1. orthorhombic CoNa2F5 (space group Cmcm): ML-r2SCAN electron effective mass 38 m_e
2. (HfO2)0.8(ZrO2)0.15(TiO2)0.05 glass: ML-r2SCAN+rVV10 (remark: a learned potential made the glass) formation energy -3.70 eV/atom
3. KAgZrS3 (space group Cmcm): ML-r2SCAN+rVV10 formation energy -1.37 eV/atom
4. Ta3V2CrC (space group Fd-3m): ML-r2SCAN, from the Fermi surface mean plasma frequency 2.08 eV
5. CrSnTaO6 (space group P42nm): ML-r2SCAN+U bulk modulus 227 GPa
6. triclinic BiSb3H3C12O7F9 (space group P-1): ML-r2SCAN+rVV10 electron effective mass 3.4 m_e
7. monoclinic In3Au8Sr3 (space group C2/m): ML-r2SCAN plasma frequency 3.99 eV
8. K2PdCl4(201)/CoSb3(110) heterojunction: ML-r2SCAN+rVV10 with HSE06 band edges valence offset (film less substrate) -2.44 eV